Estimated by a model fitted to DFT

niobium carbide (110)/iridium (001) interface by ML-r2SCAN+rVV10 (remark: this method has passed no lab check, and failed one on pairs that react) → separation work 5.44 J/m^2
Fm-3m YH2(110) on P4/mmm MnIr(110) by ML-r2SCAN+rVV10 → ideal work of separation (W_sep) 2.58 J/m^2
LiAlGe (110) [F-43m] with a zinc antimonate (101) [P42/mnm] overlayer by ML-r2SCAN+rVV10 → ideal work of separation (W_sep) 2.16 J/m^2
InGaP2 (112) [P-4m2] [zincblende (110)] with a HfRu (100) [Pm-3m] overlayer by ML-r2SCAN+rVV10 (remark: this method failed a lab check: work of separation) → ideal work of separation (W_sep) 3.54 J/m^2
HoTl (100) [Pm-3m] with a copper (111) [Fm-3m] overlayer by ML-r2SCAN+rVV10 → ideal work of separation (W_sep) 2.84 J/m^2
magnesium germanide (110) [Fm-3m] with a rhodium monotelluride (10-10) [P63/mmc] overlayer by ML-r2SCAN+rVV10 (remark: this method failed a lab check: work of separation) → ideal work of separation (W_sep) 1.03 J/m^2
Pm-3m ScPd3(111) on Fd-3m NdPt2(111) by ML-r2SCAN+rVV10 → ideal work of separation (W_sep) 3.31 J/m^2
P6/mmm NbAu2(10-10) on Pm-3m YbIn(111) by ML-r2SCAN+rVV10 → ideal work of separation (W_sep) 3.17 J/m^2
ZrW2 (111) [Fd-3m] with a molybdenum ditelluride (001) [P21/m] overlayer by ML-r2SCAN+rVV10 → ideal work of separation (W_sep) 2.04 J/m^2
diniobium carbide (201) [Pnma] with a tantalum hemicarbide (01-11) [P-3m1] overlayer by ML-r2SCAN+rVV10 → ideal work of separation (W_sep) 3.9 J/m^2
P-3m1 PtS2(0001) on R-3m YOF(0001) by ML-r2SCAN+rVV10 → ideal work of separation (W_sep) 0.27 J/m^2
R-3m RbYS2(10-14) on Pnma LaLuO3(111) by ML-r2SCAN+rVV10 → ideal work of separation (W_sep) 1.04 J/m^2